- rhombohedral NdClF2 in R-3m, #166: ML-DFT-r2SCAN (remark: 4f levels left out) r2SCAN gap without the coupling 6.19 eV
- triclinic potassium copper chloride (KCuCl6) in P-1, #2: ML-DFT-r2SCAN r2SCAN gap without the coupling 0.74 eV
- orthorhombic ordered In0.875Al0.125As in P2_12_12, #18: ML-DFT-r2SCAN r2SCAN gap without the coupling 0.45 eV
- triclinic cesium tantalum chloride (Cs3TaCl7) in P-1, #2: ML-DFT-r2SCAN r2SCAN gap without the coupling 0.81 eV